Estimates, from a fitted model

For each compound: ML-estimated bandgap [eV]; ML-estimated atomic volume [Å³]
CsBiS2O8, 4.07, 15.70
Al0.15As0.85Sb, 0.66, 26.4
CuInSe1.9Te0.1, 0.98, 24.5
Zn0.14Hg0.86Se, 0.47, 27.4
In0.1B0.9As, 1.68, 14.87
Sr2.6Y0.4Ge0.63Sb2.37Se8, 1.08, 28.1
BiGaY4O9, 3.62, 14.23
Sn2V3Y5O19, 3.26, 12.98
AgSe, 0.82, 22.7
AsSbSe5Sr2, 1.31, 27.9
Sm0.8Gd0.2CuS2, 2.01, 19.30
BiOBr0.83I0.17, 2.13, 21.5
Cu2CdGeS0.3Se3.7, 1.32, 22.8
In3Ag3K2Se7, 1.68, 27.5
H4C10SNO2F5 [P-1], 3.35, 11.54
MnDyOSe, 1.74, 18.10
P0.4As0.6, 0.21, 21.2
Y2C3Cl0.5O8.5, 6.19, 12.55
Cd3K2O4 [Ibam], 2.42, 17.04
Sr3Mo2O8, 1.36, 14.30
Cd4GdB3Se10, 2.09, 24.0
Eu0.96Ba0.04Lu2Se4, 1.72, 26.4
SbPI8O, 1.64, 39.8
Sm4Ga3Sb3O17, 4.40, 12.45